Calculated results with some random noise added

Task: estimate the approximate DFT-HSE06 result for a defect pair of an In-on-Ga substitution and a Mn-on-Ga substitution (In_Ga–Mn_Ga) in GaN.
Answer: Ec − ε(+/0) 2.12 eV

Task: estimate the approximate DFT-r2SCAN result for He hopping between interstitial positions in Ni.
Answer: migration energy (Em) for three-dimensional transport 0.55 eV

Q: What does approximate DFT-HSE06 give for vanadium hopping between interstitial positions in rhombohedral LiTaO3 (space group R3c) (+2 charge state, unpaired electrons: 3)?
A: The migration energy (Em) for three-dimensional transport is 2.61 eV.

Q: What does approximate DFT-HSE06 give for Ti on Mg's site next to a vacancy of O in MgO (space group Fm-3m)?
A: The binding energy (energy cost of separating the pair) for Ti_Mg^0 + v_O^0 ⇌ (Ti_Mg-v_O)^0 is 0.99 eV.